Estimated by a model fitted to DFT

1. film of TaMoN(001) (P4/nmm) on IrGe₄(101̄1) (P3₁21): ML-predicted r2SCAN+rVV10 work of separation 1.7 J/m²
2. film of Mo₃Si(100) (Pm3̄n) on Rb₂Se(111) (Fm3̄m): ML-predicted r2SCAN+rVV10 (remark: this method failed a lab check: work of separation) work of separation 0.99 J/m²
3. Fd-3m YRh2(110) on Pnma TiSi(001): ML-predicted r2SCAN+rVV10 work of separation 3.71 J/m²
4. film of C(111) (Fd3̄m) on InGaO₃(0001) (P6₃/mmc): ML-predicted r2SCAN+rVV10 work of separation 2.56 J/m²
5. In(101) in contact with Si₃N₄(101̄0) (α-silicon nitride structure): ML-predicted r2SCAN+rVV10 (remark: this method failed its lab check) work of separation 1.52 J/m²
6. film of SiO₂(100) (P4₁2₁2) on SrZrN₂(101̄4) (R3̄m): ML-predicted r2SCAN+rVV10 work of separation 2.66 J/m²
7. Cu(001) in contact with BaO(110) (rock salt structure): ML-predicted r2SCAN+rVV10 (remark: this method failed a lab check: a work of adhesion's change between two substrates) work of separation 1.1 J/m²
8. 4H SiC(0001)A on R-3m Ba3Nb2O8(0001): ML-predicted r2SCAN+rVV10 work of separation 2.18 J/m²
9. film of CoGe₂(201) (Cmce) on Sn(100) (I4₁/amd): ML-predicted r2SCAN+rVV10 work of separation 1.38 J/m²
10. film of TaS₃(102̄) (P2₁/m) on RhSi(100) (P2₁3): ML-predicted r2SCAN+rVV10 work of separation 0.82 J/m²
11. film of SnO₂(110) (P4₂/mnm) on Li₂AgSb(100) (F4̄3m): ML-predicted r2SCAN+rVV10 work of separation 1.8 J/m²
12. P63/mmc Ti(10-10) on Cmce CoGe2(110): ML-predicted r2SCAN+rVV10 work of separation 4.55 J/m²
13. film of ScB₁₂(110) (Fm3̄m) on Cu₂O(110) (Pn3̄m): ML-predicted r2SCAN+rVV10 (remark: this method failed a lab check: work of separation) work of separation 2.57 J/m²
14. film of YPt₂(111) (Fd3̄m) on AlF₃(0001) (R3̄c): ML-predicted r2SCAN+rVV10 (remark: this method failed a lab check: work of separation) work of separation 2.22 J/m²
15. film of Pd(111) (Fm3̄m) on RbPrSe₂(101̄4) (R3̄m): ML-predicted r2SCAN+rVV10 (remark: this method failed a lab check: work of separation) work of separation 1.48 J/m²
16. film of CuGaS₂(101) (I4̄2d) on LiCl(100) (Fm3̄m): ML-predicted r2SCAN+rVV10 work of separation 0.24 J/m²
17. P-6m2 WC(10-10) on P-6m2 ZrTe(10-11): ML-predicted r2SCAN+rVV10 work of separation 3.38 J/m²
18. film of Ni₂Ge(001) (Pnma) on Mn₂Au(001) (I4/mmm): ML-predicted r2SCAN+rVV10 work of separation 3.62 J/m²
19. film of CdZnTe₂(112) (P4̄m2) [zincblende (110)] on PbSe(110) (Fm3̄m): ML-predicted r2SCAN+rVV10 work of separation 0.73 J/m²
20. film of CdAs₂O₆(101̄1) (P3̄1m) on BiNbO₄(110) (Pnna): ML-predicted r2SCAN+rVV10 work of separation 1.26 J/m²
21. Pmmn RuB2(001) on P42/mnm SnO2(100): ML-predicted r2SCAN+rVV10 (remark: this method failed a lab check: work of separation) work of separation 1.91 J/m²
22. film of Nb₄N₅(001) (I4/m) on YZn(110) (Pm3̄m): ML-predicted r2SCAN+rVV10 work of separation 2.68 J/m²
23. film of Ti₃AlN(110) (Pm3̄m) on Ta₅Ge₃(110) (I4/mcm): ML-predicted r2SCAN+rVV10 work of separation 4.36 J/m²
24. P6/mmm TiB2(10-11) on P6222 NbGe2(0001): ML-predicted r2SCAN+rVV10 work of separation 3.49 J/m²